{"formula": "molybdenum borosilicide (T2)", "case": "(213) surface", "xc": "ML-r²SCAN", "surface energy γ [J m-2]": 2.92}
{"formula": "aluminium arsenide (AlAs)", "sg": "P-1, no. 2", "case": "diffusion of interstitial arsenic, path: the easiest", "xc": "ML-r2SCAN+rVV10 on a learned potential's paths", "Em [eV]": 0.65}
{"formula": "MoSe2 monolayer/AuAl2(111)", "xc": "ML-r2SCAN+rVV10 with HSE06 band edges", "remark": "this method failed a lab check", "n-type SBH [eV]": 0.64}
{"formula": "Cs2RbIn3I6", "sg": "P2_12_12_1, no. 19", "xc": "ML-r2SCAN+rVV10", "predicted bandgap energy [eV]": 2.62}
{"formula": "Rb2KTlCl6", "sg": "P2_1/c, no. 14", "xc": "ML-r2SCAN+rVV10", "effective mass of holes [m0]": 13.2}
{"formula": "body-centered cubic V(110)/monoclinic Sr2B2O5(001)", "xc": "ML-r2SCAN+rVV10 with HSE06 band edges", "remark": "this method failed a lab check", "n-type SBH [eV]": 1.20}
{"formula": "amorphous Sc38Al34Si28 oxide", "xc": "an ML model of a learned potential", "mass density (ρ) [g cm⁻³]": 3.04}
{"formula": "MoSi2 on β-Ga2O3(100)", "xc": "ML-r2SCAN with HSE06 band edges", "remark": "this method failed a lab check", "n-type SBH [eV]": 0.41}
{"formula": "Sr7Mg3Te2O6F17", "sg": "I-4m2, no. 119", "xc": "ML-r²SCAN", "high-frequency dielectric constant ε∞": 2.86}
{"formula": "Zr3O", "sg": "R-3c", "case": "(21-31) surface", "xc": "ML-r²SCAN", "surface energy γ [J m-2]": 1.93}
{"formula": "Ni83C17 glass (ρ = 2.199 g/cm³)", "xc": "ML-r2SCAN+rVV10", "remark": "a learned potential made the glass", "energy of formation [eV per atom]": 0.30}
{"formula": "Ta(110) deposited on Mo-terminated Mo3Si(110) (A15 type)", "xc": "ML-r2SCAN+rVV10", "remark": "this method failed a lab check", "interface separation energy [J m-2]": 4.94}
{"formula": "amorphous Si66Al21Sr13 oxide", "xc": "ML-r²SCAN", "remark": "a learned potential made the glass", "predicted electronic gap counting tail states [eV]": 4.53}
{"formula": "P21/m TiS3(001) on Fd-3m Si(100)", "xc": "ML-r2SCAN+rVV10 with HSE06 band edges", "valence-band offset (film minus the substrate) [eV]": 0.03}
{"formula": "MgCdFe2CuGe2As6", "sg": "C2, no. 5", "xc": "an ML model of an optimally tuned hybrid with spin-orbit coupling", "predicted bandgap energy [eV]": 0.69}
{"formula": "NbYNi2", "sg": "P4mm, no. 99", "xc": "ML-r²SCAN", "E_f [eV per atom]": -0.18}
{"formula": "Ni3B on 3C-SiC(110)", "xc": "ML-r2SCAN with HSE06 band edges", "remark": "this method failed a lab check", "n-type SBH [eV]": 0.61}
{"formula": "BeAs2", "sg": "Pna2_1, no. 33", "case": "300 K", "xc": "ML-r²SCAN", "κ_lat without phonon-isotope scattering [W/m-K]": 40}
{"formula": "RbCoCrF6", "sg": "C2/m, no. 12", "xc": "ML-r2SCAN+U", "conduction-band effective mass [m0]": 7.6}
{"formula": "amorphous As31Ge27Se30Te12", "xc": "ML-r2SCAN+rVV10", "remark": "a learned potential made the glass", "elastic modulus (E) [GPa]": 24.4}
{"formula": "amorphous S39Se27Te21Si13", "xc": "ML-r2SCAN+rVV10", "remark": "a learned potential made the glass", "energy of formation [eV per atom]": -0.15}
{"formula": "Sr4Sn5Bi15", "sg": "Cmmm, no. 65", "xc": "ML-r²SCAN", "αV/3 at 300 K [ppm/°C]": 18.8}
{"formula": "Cu(111) deposited on SiO2(0001) (quartz structure)", "xc": "ML-r2SCAN+rVV10", "remark": "this method failed a lab check", "interface separation energy [J m-2]": 0.32}
{"formula": "Ba4LaY3S12", "sg": "P2_12_12_1, no. 19", "xc": "ML-r2SCAN+rVV10", "conduction-band effective mass [m0]": 0.95}